Estimates from a network trained on simulations for real and hypothetical materials

We ran ML-HSE06 + spin-orbit coupling on InAlP (50% In)/Al₀.₃₇₅Ga₀.₆₂₅P₀.₆₈₇₅Sb₀.₃₁₂₅, pseudomorphic on Ge(110) (remark: this method failed a lab check) and found that its band offset VBM(first layer) − VBM(second layer) is -0.78 eV.